Read every value below as a machine-learned estimate of what the stated method would give, not as a calculation or measurement. Some random noise has been added.

The short answer is that the surrogate r2SCAN segregation energy per dopant atom for B occupying one Si site at the buried interface of TaRh3-covered SiGe(001) (remark: an idealized interface) is -0.4 eV.
As for an interface between Rh2P and SiGe(110) containing Zn at an interstitial site (remark: an idealized interface), the segregation energy (negative when the best interface site is more stable than a site inside the semiconductor) with surrogate r2SCAN comes out at -2.4 eV.
Method: surrogate HSE06; property: binding energy (energy released when two neutral defects form a neutral pair); structure: the nearest-neighbour pair of a single Mn adatom and one Zn atom adsorbed on the sheet in monolayer WS2; value: about 2.58 eV.
The predicted neutral binding energy (referenced to the two isolated neutral defects, positive if pairing is favoured) for the Ca_Mo substitutional defect paired with a single O interstitial at nearest-neighbour distance in MoS2 (P63/mmc), using surrogate HSE06, is about 0.5 eV.
What does surrogate r2SCAN give for the best-site segregation energy (interface minus semiconductor interior) of the Ba (bcc)/SiGe(110) heterointerface hosting P on a host lattice site (remark: an idealized interface)? about -2.0 eV.
For a system consisting of an interface holding O at 12.6 atoms per nm² between Cr(110) and HfO2(-111) (baddeleyite structure) (remark: this method failed a lab check: a work of adhesion's change between two substrates), the surrogate r2SCAN+rVV10 relaxed separation work is about 1.1 J/m².
Based on surrogate HSE06, the binding energy (drop in energy from two distant neutral defects to one neutral pair) for a defect pair in germanium with an interstitial Au atom next to the Au_i defect is estimated at about 0.84 eV.
This section concerns F at an interstitial site at an interface site in the amorphous Hf0.6Mg0.4O1.6/Si(001) stack (remark: an idealized interface; a learned potential made the glass), whose interfacial segregation energy in surrogate r2SCAN is about -1.6 eV.
We consider the Nb interstitial adjacent to one Br atom in place of a host Ge atom in germanium (remark: all defects neutral), for which the surrogate HSE06 pairwise binding energy is 2.3 eV.
For the binding energy (energy released when two neutral defects form a neutral pair) for one Cl atom in place of a host S atom immediately neighbouring the Cr interstitial in bulk 2H-WS2, the surrogate HSE06 value is 0.5 eV.
The predicted segregation energy (best interface site versus semiconductor bulk, negative values favour pile-up) for a single N interstitial at the Sc/Ge(110) interface (remark: an idealized interface), using surrogate r2SCAN, is -4.2 eV.
Based on surrogate HSE06, the complex binding energy (sum of the two neutral formation energies minus that of the neutral pair) for one C atom in place of a host N atom and Cr substituting for B in adjacent positions in the cubic BN lattice is estimated at 1.84 eV.
For an interface holding 1/3 ML of B between Cu(001) and TaN(110) (rock salt structure) (remark: this method has passed no lab check, and failed one on pairs that react), the surrogate r2SCAN+rVV10 separation energy per unit area (after relaxation, impurity kept on the side that minimizes the energy) is 3.84 J/m2.
Within the surrogate r2SCAN approximation, the interfacial segregation energy (energy at the preferred interface site, taking the semiconductor interior as zero) for substitutional S at the Y5Ge3 (Mn5Si3 type)/Si(111) interface (remark: an idealized interface) takes the value -4.0 eV.
Property: stepwise interstitial binding energy; system: Na at an interstitial site trapped by the Ga2V cluster in Ge (remark: all defects neutral); surrogate HSE06 value: 2.30 eV.
